| formula | functional | remark | electron barrier [eV] |
|---|---|---|---|
| VSi2 on ZnO(0001) | ML-r2SCAN with HSE06 band edges | this method failed a lab check | -0.68 |
| Er5Si3/Ge (100) contact | ML-r2SCAN with HSE06 band edges | this method failed a lab check; 4f levels left out | 0.29 |
| ScPd/Si (111) contact, with F segregated at the interface | ML-r2SCAN with HSE06 band edges | this method failed a lab check | 0.29 |
| Mo2B/4H-SiC (000-1) contact | ML-r2SCAN with HSE06 band edges | this method failed a lab check | 1.44 |